Surrogate-model predictions

crystal  theory  remark  work of separation [J m-2]
copper dialuminide (101) grown on vanadium dihydride (111)  ML-r2SCAN+rVV10  -  1.9
Mn$_{2}$Au (103) grown on niobium-tin (111)  ML-r2SCAN+rVV10  -  2.9
Pm-3n V3Si(100) on I-42d AgInTe2(001)  ML-r2SCAN+rVV10  this method failed a lab check: work of separation  2.4
zinc metavanadate (201) grown on strontium oxide (100)  ML-r2SCAN+rVV10  -  1.2